Surrogate-model predictions

* I4/m Ti5Se4(110) on P213 RuSi(100): estimated r2SCAN+rVV10 (remark: this method failed a lab check: work of separation) work of separation 2 J/m²
* tetragonal InBi(001)/cubic BaZrO3(100) junction: estimated r2SCAN+rVV10 (remark: this method failed a lab check: work of separation) work of separation 0.4 J/m²
* C2/m NbAs2(001) on P21/c MoO2(010): estimated r2SCAN+rVV10 work of separation 2 J/m²
* B2 YAg(111)/cubic YSb(100) junction: estimated r2SCAN+rVV10 work of separation 1.5 J/m²